monoclinic Y$_2$HfO$_5$ (space group #14), at 300 K | ML-r2SCAN meta-GGA | lattice contribution to thermal conductivity in the isotopically pure limit 2.15 W/(m K)
MgAs2O6 (space group P21/c), at 300 K | ML-r2SCAN meta-GGA | lattice contribution to thermal conductivity in the isotopically pure limit 15.7 W/(m K)
monoclinic SrTlF$_5$ (space group #15), at 300 K | ML-r2SCAN meta-GGA | lattice contribution to thermal conductivity in the isotopically pure limit 1.44 W/(m K)
monoclinic Ca$_4$YScTa$_2$O$_{12}$ (space group #4), temperature: 300 | ML-r2SCAN meta-GGA | lattice contribution to the thermal conductivity at 300 K (directional average, single isotope per element, r2SCAN + BTE) 2.83 W/(m K)
tetragonal ZnSnP$_2$ (space group #122), at 300 K | ML-r2SCAN meta-GGA | lattice contribution to thermal conductivity in the isotopically pure limit 44 W/(m K)
hexagonal La$_3$CoGaS$_7$ (space group #173), temperature: 300 | ML-r2SCAN+rVV10 | lattice contribution to the thermal conductivity at 300 K (directional average, single isotope per element, r2SCAN + BTE) 1.34 W/(m K)
tetragonal CuIn$_3$P$_2$S$_2$ (space group #115) | ML-r2SCAN meta-GGA | lattice contribution to the thermal conductivity at 300 K (directional average, single isotope per element, r2SCAN + BTE) 8.7 W/(m K)
trigonal CaU$_2$Si$_7$N$_{14}$ (space group #149), at 300 K | ML-r2SCAN meta-GGA | lattice contribution to thermal conductivity in the isotopically pure limit 9.5 W/(m K)
BaCu7Ni4I3F21 (space group Pm), at 300 K | ML-r2SCAN+U | lattice contribution to thermal conductivity in the isotopically pure limit 1.52 W/(m K)
monoclinic Ag$_2$ZnSiTeSe$_3$ (space group #8) | ML-r2SCAN+rVV10 | lattice contribution to the thermal conductivity at 300 K (directional average, single isotope per element, r2SCAN + BTE) 0.67 W/(m K)
triclinic SiNiSb$_2$CO$_8$ (space group #2), at 300 K | ML-r2SCAN meta-GGA | lattice contribution to thermal conductivity in the isotopically pure limit 1.96 W/(m K)
orthorhombic In$_{11}$Cu$_3$P$_6$Se$_8$ (space group #70), at 300 K | ML-r2SCAN+rVV10 | lattice contribution to thermal conductivity in the isotopically pure limit 1.85 W/(m K)
triclinic Ba$_3$Sr$_3$InC$_2$N$_7$ (space group #2), at 300 K | ML-r2SCAN meta-GGA | lattice contribution to thermal conductivity in the isotopically pure limit 1.01 W/(m K)
orthorhombic In$_2$CuNbS$_4$ (space group #70), at 300 K | ML-r2SCAN+rVV10 | lattice contribution to thermal conductivity in the isotopically pure limit 0.51 W/(m K)
tetragonal Cs$_3$AgPb$_2$Si$_2$ (space group #112), temperature: 300 | ML-r2SCAN meta-GGA | lattice contribution to the thermal conductivity at 300 K (directional average, single isotope per element, r2SCAN + BTE) 0.252 W/(m K)
trigonal Mg$_6$Mn$_7$ZnO$_{17}$ (space group #150), at 300 K | ML-r2SCAN+U | lattice contribution to thermal conductivity in the isotopically pure limit 10.3 W/(m K)